# Estimates from a network trained on simulations for possibly hypothetical materials (not simulated directly)

silicon(IV) selenide in Ibam, Ag substituting for Si (Ag_Si) by ML-r2SCAN+rVV10, against HSE06's band edges → depth ΔE of the deepest defect level from the closer of Ec and Ev 1.11 eV
Ni10Ti3ScGe2 in Cmcm by ML-r2SCAN meta-GGA → lowest bulk plasmon energy 15.7 eV
Pd3Mn2 in I4/mmm by ML-r2SCAN meta-GGA → estimated band gap including spin-orbit coupling 0.00 eV
RbTlFeCrVO5(PO4) in Pnma by ML-r2SCAN+U → energy of the lowest non-ferromagnetic order relative to the ferromagnetic state -43 meV per magnetic atom
CuMnP2O8 in P2_1/m, calculated at 300 K by ML-r2SCAN meta-GGA → phonon frequency below which 90% of the heat is carried 177 cm-1
AgYSi in P6_3/mmc by ML-r2SCAN meta-GGA → quasi-static Q_LSPR (−ε1/ε2) at 633 nm 0.34
Pb2Pd3Bi10AlBa2 in P-1 by ML-r2SCAN+rVV10 → Re εr at 633 nm wavelength -5.3
WZnSrBaO6 in P1 by ML-r2SCAN shifted to the HSE06 gap → birefringence Δn at 589 nm 0.0111
phosphorus mononitride in C2/m by ML-r2SCAN+rVV10 → estimated derivative of the band gap with respect to ln V 1.49 eV
PbTiO4 in Cmmm by ML-r2SCAN meta-GGA → electronic zero-frequency reflectivity R(0) 0.186
Sc4Pb3O12 in R3 by ML-r2SCAN shifted to the HSE06 gap → index of refraction along c at a wavelength of 589 nm 2.28
AuLi6O5At in P1 by ML-r2SCAN meta-GGA → r2SCAN band gap without spin-orbit coupling 2.07 eV